the junction between Al0.75Ga0.25As0.0625Sb0.9375 and InP0.8125As0.1875, coherently strained to (001)-oriented InAs was studied in ML-HSE06+SOC (remark: this method failed a lab check), where its hole barrier from the first layer into the second equals 0.5 eV.

Pnma Co2Si(001) on Pnma HfSi(110) was studied in ML-r2SCAN+rVV10 (remark: this method failed a lab check), where its work of separation equals 3.8 J/m².

Ag6MnF12 [R-3] was studied in ML-r2SCAN+U, where its shear modulus equals 10 GPa.

a niobium carbide (100) contact to monolayer bismuth oxyiodide was studied in ML-r2SCAN+rVV10 with HSE06 band edges (remark: this method failed a lab check), where its electron barrier equals -0.6 eV.